crystal, space group, case, method, remark, result
CuPtF6, P-1, "(010) surface, from the bulk band edges", ML-HSE06, -, ionization potential (IP) 9.80 eV
Ba5Ni2, C2/c, (20-1) surface, ML-r²SCAN, -, work function 2.31 eV
NaSn3Te4, I4/mmm, -, ML-r2SCAN+rVV10, -, predicted band gap 0.00 eV
"R-3c Ni3C(01-12) on Fm-3m MgO(100), fit 2", -, -, ML-r2SCAN+rVV10 with HSE06 band edges, this method failed a lab check, Ec − EF at the interface 3.20 eV